| formula | symmetry | functional | equivalent Debye temperature for the first phonon frequency moment [K] |
|---|---|---|---|
| CaSc2O | P4/nmm | ML-r²SCAN | 432 |
| InPSe3S | P1 | ML-r2SCAN+rVV10 | 372 |
| CdNi3Cl8 | R-3m | ML-r2SCAN+U+rVV10 | 347 |
| Mg3Fe2O5Br2 | P31m | ML-r2SCAN+U+rVV10 | 617 |
| Na3InS3 | C2/c | ML-r²SCAN | 324 |
| AcNi2As2 | I4/mmm | ML-r²SCAN | 260 |
| Sr3Cu4SnPd4S16 | R-3m | ML-r²SCAN | 385 |
| Ba5MgBi4 | P3 | ML-r2SCAN+rVV10 | 154 |
| Cu5Pd6Pt10Au3 | I-43m | ML-r²SCAN | 247 |
| Pa4PuO10 | R-3m | ML-r²SCAN | 569 |
| EuMnOS | P63mc | ML-r²SCAN | 425 |
| Be2Ge3O8 | P1 | ML-r²SCAN | 949 |
| Au2S3 | R-3m | ML-r2SCAN+rVV10 | 386 |
| MgGaGeSb3 | Imm2 | ML-r2SCAN+rVV10 | 288 |
| BiAl2GaS6 | P21/m | ML-r2SCAN+rVV10 | 463 |
| NdInO3 | Pnma | ML-r²SCAN | 570 |